Surrogate-model predictions

When gallium-vacancy-assisted migration of gallium-site titanium in zinc-blende gallium antimonide in No. 216 (charge state -2) is calculated with ML-predicted r2SCAN, the migration barrier is 1.81 eV.
We ran ML-predicted HSE06 on S migration by the interstitial mechanism in Cu2O in Pn-3m (cuprite, charge +2) and found that its migration barrier is 0.79 eV.
We ran estimated HSE06 on K migration by the interstitial mechanism in SnO2 in P42/mnm (rutile, charge +1) and found that its migration barrier is 0.3 eV.
When interstitial scandium (Sc_i) diffusion in fluorite-type calcium fluoride in No. 225 (charge state +3) is calculated with surrogate r2SCAN, the migration barrier is 2.58 eV.
When Br migration by the interstitial mechanism in Ge in Fd-3m (diamond-cubic, charge -1) is calculated with ML-estimated r2SCAN, the migration barrier is 1.17 eV.
We ran surrogate r2SCAN on interstitial copper (Cu_i) diffusion in orthorhombic disilicon dinitride oxide in No. 36 (charge state -1) and found that its migration barrier is 0.42 eV.
When carbon-vacancy-assisted migration of carbon-site arsenic in diamond-cubic carbon in No. 227 (charge state 0) is calculated with ML-estimated r2SCAN, the migration barrier is 7.82 eV.
When Co migration by the interstitial mechanism in Al2O3 in R-3c (corundum, charge +2) is calculated with ML-r2SCAN, the migration barrier is 3.18 eV.